Estimated by a model fitted to DFT

{"compound": "C2/c GdNbO4(110)/R-3m CaCN2(11-20) stack", "method": "ML-predicted r2SCAN+rVV10", "work of separation (WoS) [J/m^2]": 1.2}
{"compound": "Fd-3m YIr2(111)/F-43m CdTe(111)A stack", "method": "ML-predicted r2SCAN+rVV10", "remark": "this method failed a lab check: work of separation", "work of separation (WoS) [J/m^2]": 2.19}
{"compound": "P-3m1 ZrSe2(0001) on P63mc ZnO(0001)A", "method": "ML-predicted r2SCAN+rVV10", "work of separation (WoS) [J/m^2]": 1}
{"compound": "Pmmn Cu3Ge(001) on I41/amd YSi2(001)", "method": "ML-predicted r2SCAN+rVV10", "work of separation (WoS) [J/m^2]": 2.16}
{"compound": "Fm-3m LiH(100)/P4/nmm BiOBr(001) stack", "method": "ML-predicted r2SCAN+rVV10", "work of separation (WoS) [J/m^2]": 0.35}
{"compound": "P213 CoSi(111)/R-3m AgScO2(0001) stack", "method": "ML-predicted r2SCAN+rVV10", "remark": "this method failed a lab check: work of separation", "work of separation (WoS) [J/m^2]": 2.63}
{"compound": "Pnma Cr3C(001) on P63/mmc Be(10-11)", "method": "ML-predicted r2SCAN+rVV10", "work of separation (WoS) [J/m^2]": 5.01}
{"compound": "R-3m PdCoO2(0001)/Fm-3m HfB12(110) stack", "method": "ML-predicted r2SCAN+rVV10", "work of separation (WoS) [J/m^2]": 5.36}